Machine-learning estimates, not calculations

NbTe2 (10-1)/Pt3Si (11-1) junction by ML-r2SCAN+rVV10 → work of separation (WoS) 1.2 J m⁻²
PtIn2 (111)/Po (100) junction by ML-r2SCAN+rVV10 → work of separation (WoS) 1 J m⁻²
ZnGeN2 (100)/MgSiN2 (100) junction by ML-r2SCAN+rVV10 → work of separation (WoS) 4.4 J m⁻²
Pnma PtSi(011) on P63/mmc Pt2Si3(0001) by ML-r2SCAN+rVV10 → work of separation (WoS) 2.4 J m⁻²
Cu (110)/Nb5Te4 (100) junction by ML-r2SCAN+rVV10 → work of separation (WoS) 0.9 J m⁻²
Pb (001) in contact with W2B (101) by ML-r2SCAN+rVV10 (remark: this method has passed no lab check, and failed one on pairs that react) → interfacial cleavage energy 2.2 J m⁻²
Yb (110)/NaI (110) junction by ML-r2SCAN+rVV10 (remark: this method failed a lab check: work of separation) → work of separation (WoS) 0.4 J m⁻²
Pb (100)/PdTe (10-10) junction by ML-r2SCAN+rVV10 → work of separation (WoS) 0.9 J m⁻²
NdPt2 (110)/hexagonal GaN (11-20) junction by ML-r2SCAN+rVV10 (remark: this method failed a lab check: work of separation) → work of separation (WoS) 2.3 J m⁻²
hexagonal BN (0001)/BiI3 (0001) junction by ML-r2SCAN+rVV10 → work of separation (WoS) 0.2 J m⁻²
Cu3Au (111) in contact with TiSi-terminated Ti5Si3 (0001) by ML-r2SCAN+rVV10 (remark: this method has passed no lab check, and failed one on pairs that react) → interfacial cleavage energy 2.8 J m⁻²
SrGa4 (112)/LaMg (100) junction by ML-r2SCAN+rVV10 → work of separation (WoS) 1.8 J m⁻²